ML estimates for known or invented materials (not first-principles results):

Crystal; Space group; Case; Method; Remark; Result
cesium barium chloride (Cs₄BaCl₆); R3̄c; (101̄1) surface; ML-r2SCAN+rVV10; -; ionization potential 5.9 eV
silver niobium oxide (Ag₂Nb₄O₁₁); C2/m; -; ML-HSE06; -; electronic permittivity 5.2
Ba3Ti2As4; Cm; -; ML-r²SCAN; -; formation energy -1.2 eV per atom
Sr3Zn4In2; C2/m; (40-3) surface; ML-r²SCAN; -; surface energy 0.7 J/m²
calcium silver hafnium fluoride (CaAg₂HfF₈); Pmmm; (021) surface, from the bulk band edges; ML-HSE06; -; ionization potential 7.6 eV
amorphous Si54Ge14Se32; -; -; ML-r2SCAN+rVV10; a learned potential made the glass; density 3.5 g/cm³
intermetallic Sc₆CoRh₅; Cmmm; -; ML-r²SCAN; -; formation energy -0.9 eV per atom
film of TiGa₃ on diamond (110); -; -; ML-r2SCAN with HSE06 band edges; this method failed a lab check; electron barrier 4.3 eV